Formula & Theory & Free energy of segregation to grain boundaries [eV] \\
\hline
Ca in Pt at 600 K & ML-DFT (r2SCAN) & -0.81 \\